At the ML-r2SCAN level, intermetallic Ca$_{3}$Cu$_{8}$Ga (R3m) shows an intrinsic resistivity at 300 K of 30.0 micro-ohm cm.
According to ML-r2SCAN, YP (Fm-3m) has an intrinsic resistivity at 300 K of 27.8 micro-ohm cm.
At the ML-r2SCAN level, Ca7ScSi12 (Pmm2) shows an intrinsic resistivity at 300 K of 61 micro-ohm cm.
At the ML-r2SCAN level, Ba$_{3}$Sc$_{2}$Be$_{3}$Si$_{9}$ (barium scandium beryllium silicide) (P4$_{2}$/mmc) shows an intrinsic resistivity at 300 K of 50 micro-ohm cm.
At the ML-r2SCAN level, Pd2V (R-3m) shows an intrinsic resistivity at 300 K of 26.9 micro-ohm cm.
According to ML-PBEsol, ThAs (Fm-3m) has an intrinsic resistivity at 300 K of 14.0 micro-ohm cm.
At the ML-r2SCAN level, Sr$_{2}$SiGePd$_{2}$C$_{2}$ (P3m1) shows an intrinsic resistivity at 300 K of 21.9 micro-ohm cm.
According to ML-r2SCAN, SrCu3Ni6 (R3) has an intrinsic resistivity at 300 K of 17.7 micro-ohm cm.